* K$_{0.5}$Ag$_{0.5}$TaO$_3$/silver tantalate heterojunction, pseudomorphic on SrTiO$_3$(001): an ML model of a dielectric-dependent hybrid + spin-orbit coupling (remark: this method failed a lab check) valence band offset ΔE$_v$ (positive if lower in AgTaO$_3$) -0.3 eV
* Ni$_3$SbCu$_8$ [R$\bar{3}$]: ML-r2SCAN plasma frequency ω$_p$ 4.7 eV
* P63/mmc GaS(0001) on P-3m1 BaCa2P2(10-11): ML-r2SCAN+rVV10 (remark: this method failed a lab check) ideal work of separation 0.3 J m⁻²
* NiWGe2Si2 [F222]: ML-PBEsol B$_0$ 169 GPa
* NbFe2Pt8 [C2/m], (20-1) surface: ML-BEEF-vdW, on RPBE's structures CO adsorption energy (BEEF-vdW) -1.4 eV
* Y$_2$ScNbC$_4$ [P2$_1$]: an ML model of the bands' velocities (r2SCAN, with PBEsol's spin-orbit correction) plasma energy ħω_p (r2SCAN) 2.0 eV
* Mg$_2$Sn$_3$O$_8$ [P4$_3$32], (2 1 0) face: ML-r2SCAN surface energy σ 1.3 J m⁻²
* Ba$_3$Al$_3$N$_5$ [C2/c]: ML-r2SCAN isotopically pure average lattice thermal conductivity at 300 K (r2SCAN, BTE) 2.9 W/(m·K)
* Ba$_2$NiUS$_5$ [Cmc2$_1$]: ML-r2SCAN+rVV10 plasma frequency ω$_p$ 0.5 eV
* YCoO$_2$ [R$\bar{3}$m], (01$\bar{1}$2) face, from the bulk band edges: ML-r2SCAN ionization potential (IP) 3.6 eV
* Y$_{16}$NiW$_7$O$_{48}$ [P1]: ML-r2SCAN electronic part of the relative permittivity at the r²SCAN level 4.9
* Ba$_2$BiSbO$_6$(01$\bar{1}$2) [R$\bar{3}$]/InGaP$_2$(100) [P$\bar{4}$m2] [zincblende (110)]: ML-r2SCAN+rVV10 (remark: this method failed a lab check) ideal work of separation 0.9 J m⁻²
* amorphous Si$_{23.9}$Hf$_{10.2}$Zn$_{3.8}$O$_{42.2}$N$_{19.9}$: ML-r2SCAN+rVV10 (remark: a learned potential made the glass) volumetric mass density 4.9 g/cc
* Ag3ReO5 [P3121]: ML-r2SCAN static dielectric constant ε$_0$ 12
* amorphous Si71Al17Cu12 oxynitride with 37% N: ML-r2SCAN with HSE06's shift (remark: a learned potential made the glass; this method failed a lab check) predicted optical band gap (Tauc) 4.5 eV
* TiIr2Ga2 [Pmmn]: ML-r2SCAN predicted E$_g$ 0.0 eV
* Y$_2$Fe$_{10}$Co$_4$B [P4$_2$/mnm], (1 1 0) face: ML-r2SCAN E$_{vac}$ − E$_F$ 3.8 eV
* Rb$_3$CoCl$_5$ [P$\bar{1}$], (1 0 1) face: ML-r2SCAN+U+rVV10 surface energy σ 0.2 J m⁻²
* SnAl [Pm$\bar{3}$m], neutral Sn vacancy, Sn-rich regime: ML-r2SCAN formation energy E$_f$ -0.1 eV
* C$_{11}$H$_{11}$ClN$_2$O$_6$S [P$\bar{1}$], H vacancy: ML-HSE06 (remark: further charges may be stable) trap level E$_t$ − E$_v$ (0/-1) 2.4 eV
* Bi$_8$Te$_9$ [R$\bar{3}$m], Bi–Te exchange defect, charge: 0: ML-r2SCAN+rVV10 ΔE for site exchange of a nearby atom pair 0.1 eV
* Na$_3$Ga$_3$Sb$_4$ [I$\bar{4}$3d]: ML-r2SCAN+rVV10 (remark: without LO-TO splitting) maximum zone-center phonon frequency (no LO-TO splitting) 218 1/cm
* Ti(SO$_4$)(OH)$_2$ [P$\bar{1}$]: ML-r2SCANh ΔH$_f$ -1.9 eV/atom
* Ag$_9$Zn$_2$Al [P6$_3$/m]: ML-r2SCAN B$_0$ 107 GPa
* Sr$_8$Po$_2$H$_{18}$Ru$_3$ [Pca2$_1$]: ML-r2SCAN static dielectric constant ε$_0$ 14
* CuMg(OH)$_4$ [C2/c]: ML-r2SCAN+U and HSE06 static dielectric constant ε$_0$ 7
* Cu$_3$VS$_4$(100) [P$\bar{4}$3m] covered by diyttrium carbide (10$\bar{1}$4) [R$\bar{3}$m]: ML-r2SCAN+rVV10 with HSE06 band edges (remark: this method failed a lab check) n-type SBH 0.5 eV
* Ce$_4$Gd$_6$Hf$_2$O$_{21}$ [R3c]: ML-HSE06 predicted E$_g$ 3.6 eV
* PbHf0.25Ti0.75O3/K0.5Na0.5TaO3 on LSAT(001): an ML model of a dielectric-dependent hybrid + spin-orbit coupling (remark: this method failed a lab check) conduction band offset ΔE$_c$ (positive if lower in PbHf$_{0.25}$Ti$_{0.75}$O$_3$) 0.3 eV
* LiBa4Np3O12 [C2/m]: ML-HSE06 predicted E$_g$ 2.9 eV
* Ra2Ta3Al6Ir9Pt2 [Pmma]: ML-r2SCAN plasma frequency ω$_p$ 2.8 eV
* amorphous La41Al37B13Ta9 oxide: ML-r2SCAN+rVV10 (remark: a learned potential made the glass) formation energy relative to the pure elements -3.4 eV/atom